Every entry in this file is a machine-learned estimate of what the listed functional would return, not a calculated or measured result. Some random noise has been added.

We report the ML-estimated r2SCAN film-substrate work of separation (including relaxation, with the impurity remaining on the surface where it is more stable) for Sb(0001) on Ta-ended Ta2N(10-11) (ε-Fe2N structure) with B at a dose of 8.5e14 cm^-2 trapped beneath the film (remark: not checked against measurements) as 0.88 J/m².
The ML-estimated r2SCAN+rVV10 prediction for the relaxed separation work of TiN(001) in contact with rutile-type TiO2(100) across an interface containing C at a coverage of 0.15 ML (remark: this method failed a lab check: a work of adhesion's change between two substrates) is 1.20 J/m².
If you need the work of separation after relaxation for Cu(111) on β-YF3-type YF3(010) with 0.75 ML of B between them (remark: not checked against measurements), ML-estimated r2SCAN gives 0.0 J/m².
If ML-estimated r2SCAN+rVV10 is used for a layer of Bi(0001) on a substrate of Mo-ended rhombohedral MoB2-type MoB2(0001) with Al at a coverage of 2.43 ML sandwiched between them (remark: this method has passed no lab check, and failed one on pairs that react), the resulting relaxed separation work is 0.9 J/m2.
Method: ML-estimated r2SCAN; property: relaxed film-substrate work of separation; structure: the Cu(111)/rock salt-type ZrC(001) boundary decorated with 3/4 ML of B (remark: not checked against measurements); value: about 3.1 J/m2.
In this work, the work of separation after relaxation for Al(001) deposited over 9.5 atoms/nm² of H on Ti-ended aluminium diboride-type TiB2(0001) (remark: this method has passed no lab check, and failed one on pairs that react) at the ML-estimated r2SCAN+rVV10 level is 2.2 J/m2.
If ML-estimated r2SCAN+rVV10 is used for Ir(001)/rutile-type RuO2(110) with an amount of C equivalent to 0.55 ML between film and substrate (remark: this method has passed no lab check, and failed one on pairs that react), the resulting relaxed work of separation is about 2.2 J/m².
